# Neural-network predictions for possibly hypothetical materials (not calculations)

| formula | space group | method | electronic DOS at the Fermi energy [per eV per atom] |
|---|---|---|---|
| Y5AgSi2 | I4/mcm | ML-DFT-r2SCAN | 0.693 |
| Li<sub>2</sub>Cr<sub>3</sub>Si<sub>2</sub> | #160 | ML-DFT-r2SCAN | 0.290 |
| Ba13SrSc2Cu3Sb4 | Pnnm | ML-r²SCAN+rVV10 | 0.454 |
| NiCa | #62 | ML-DFT-r2SCAN | 0.505 |
| YIr2Al10 | Cmcm | ML-DFT-r2SCAN | 0.251 |
| CuSbBiSe | #166 | ML-r²SCAN+rVV10 | 0.318 |
| AuCoSc<sub>2</sub> | #131 | ML-DFT-r2SCAN | 0.486 |
| Mg3GaSi3NiRh4 | Amm2 | ML-DFT-r2SCAN | 0.311 |
| SnPdLu | #189 | ML-DFT-r2SCAN | 0.345 |
| ZnPd<sub>6</sub>Mn | #123 | ML-DFT-r2SCAN | 0.89 |
| V<sub>2</sub>CsCl<sub>6</sub> | #12 | ML-r²SCAN+U | 0.366 |
| Sr2Sc9Ir4Pd3 | R3m | ML-r²SCAN+rVV10 | 0.525 |
| Pd<sub>3</sub>Ni<sub>6</sub>Al | #115 | ML-DFT-r2SCAN | 0.93 |
| Ga<sub>2</sub>La<sub>13</sub> | #2 | ML-DFT-r2SCAN | 1.14 |
| CaPtIr2Ga | I-4m2 | ML-DFT-r2SCAN | 0.509 |
| Sn<sub>3</sub>Mg<sub>8</sub>Ba<sub>3</sub> | #71 | ML-DFT-r2SCAN | 0.390 |